Estimated by a model fitted to DFT

formula  method  remark  work of separation (WoS) [J/m^2]
tetragonal CoPt (101)/rhombohedral Sr2NBr (0001)  ML-r²SCAN+rVV10  this method failed a lab check: work of separation  0.37